Surrogate-model predictions

According to ML-HSE06, Cu occupying one Ga site and one Sn atom in place of a host Ga atom side by side in In0.5Ga0.5As, with In and Ga in alternate (001) planes (the real alloy is mostly random) has a binding energy of the neutral pair of 0.89 eV. At the estimated HSE06 level, F on O's site next to K on Ga's site in crystalline InGaZnO4, with Ga and Zn ordered in rows (remark: shallow levels aren't counted) shows a ε(+2/+1) − E_V of 0.08 eV.